Properties predicted by machine learning (not simulated directly)

ML-DFT-r2SCAN run on CaB2C14 (No. 42) finished: maximum longitudinal piezoelectric voltage coefficient g33* = 21 mV m/N
ML-DFT-r2SCAN run on MgZnS2 (No. 115) finished: maximum longitudinal piezoelectric voltage coefficient g33* = 52 mV m/N
ML-DFT-r2SCAN run on CdBeS2 (No. 122) finished: maximum longitudinal piezoelectric voltage coefficient g33* = 24 mV m/N
ML-DFT-r2SCAN run on BeZnSi2As4 (No. 82) finished: maximum longitudinal piezoelectric voltage coefficient g33* = 11 mV m/N
ML-r2SCAN+U and HSE06 run on Be3Pt4Ge3O12Se (P-43n) finished: maximum longitudinal piezoelectric voltage coefficient g33* = 11 mV m/N
ML-DFT-r2SCAN run on BaCu2SnS4 (No. 152) finished: maximum longitudinal piezoelectric voltage coefficient g33* = 23 mV m/N
ML-r2SCAN+rVV10 and r2SCAN run on BiInSe3 (No. 160) finished: maximum longitudinal piezoelectric voltage coefficient g33* = 165 mV m/N
ML-r2SCAN+rVV10 and r2SCAN run on Ag2BeGeTe2Se2 (No. 5) finished: maximum longitudinal piezoelectric voltage coefficient g33* = 40 mV m/N
ML-DFT-r2SCAN run on Ba4Sc4Al2Se3S10 (Cmc21) finished: maximum longitudinal piezoelectric voltage coefficient g33* = 32 mV m/N
ML-r2SCAN+U and PBEsol+U run on BaWS3 (No. 20) finished: maximum longitudinal piezoelectric voltage coefficient g33* = 11 mV m/N
ML-r2SCAN+rVV10 and r2SCAN run on Ba2GeSe2S2 (No. 40) finished: maximum longitudinal piezoelectric voltage coefficient g33* = 106 mV m/N
ML-r2SCAN+rVV10 and r2SCAN run on AgInGeS4 (No. 82) finished: maximum longitudinal piezoelectric voltage coefficient g33* = 89 mV m/N
ML-r2SCAN+U and HSE06 run on BaNiYbF7 (No. 9) finished: maximum longitudinal piezoelectric voltage coefficient g33* = 71 mV m/N
ML-r2SCAN and HSE06 run on Na4SrRuSO8 (No. 38) finished: maximum longitudinal piezoelectric voltage coefficient g33* = 95 mV m/N
ML-DFT-r2SCAN run on LiYP2O7 (No. 4) finished: maximum longitudinal piezoelectric voltage coefficient g33* = 58 mV m/N
ML-r2SCAN+rVV10 and r2SCAN run on AgInSnTe4 (No. 82) finished: maximum longitudinal piezoelectric voltage coefficient g33* = 49 mV m/N